Estimates, from a fitted model

For each compound: ML-estimated band gap [eV]; ML-estimated high-frequency dielectric constant; ML-estimated Young's modulus [GPa]; ML-estimated highest zone-center phonon frequency [cm⁻¹]
ZrI₀.₆₂Br₂.₄₈: 1.0, 7.6, 23.2, 264
Li₈AlSiP₅: 2.5, 6.5, 91, 521
Ba3Ho1.4Tm0.6P4S16 (Pbcn): 3.2, 4.87, 43.0, 596
RuSiS: 1.2, 16.3, 274, 499
monoclinic Ba₂As₁.₃₉Bi₀.₆₁Se₅ (P2₁, monoclinic): 1.2, 8.6, 43.6, 262
SrICl: 5.9, 3.61, 34.5, 187
Ga1.85Cu0.1Se2.9: 2.0, 6.7, 58, 284
Sr2Zn2CoNi2O7: 2.6, 4.04, 125, 681